Surrogate-model predictions

- La(111) on rock salt-type TiC(001): ML-r²SCAN+rVV10 (remark: this method has passed no lab check, and failed one on pairs that react) work of separation 2.3 J/m²
- Fm-3m CoSi2(110) on Pm-3m TmIn3(110): ML-r²SCAN+rVV10 work of separation 2.3 J/m²
- cubic ZrRu(110)/rhombohedral NiS(10-11) interface: ML-r²SCAN+rVV10 work of separation 3.1 J/m²
- P63/mmc Ti2AlN(0001) on P4/mbm KAlF4(001): ML-r²SCAN+rVV10 (remark: this method failed a lab check: work of separation) work of separation 0.2 J/m²
- P4/mmm TaRu(101) on I4/mmm Nd2O2Te(103): ML-r²SCAN+rVV10 (remark: this method failed a lab check: work of separation) work of separation 1.9 J/m²
- fcc Pb(100)/CdSb-type ZnAs(100) interface: ML-r²SCAN+rVV10 (remark: this method failed a lab check: work of separation) work of separation 0.6 J/m²
- Nb(110) on molybdenum disilicide-type WSi2(001): ML-r²SCAN+rVV10 (remark: this method has passed no lab check, and failed one on pairs that react) work of separation 4.4 J/m²
- Fd-3m YPt2(110) on P2/c YTaO4(001): ML-r²SCAN+rVV10 (remark: this method failed a lab check: work of separation) work of separation 1.5 J/m²